Machine-learning estimates for real and hypothetical materials.

* Sc3Se4 in P63/m, (12-31) surface: ML-DFT-PBEsol workfunction 4.18 eV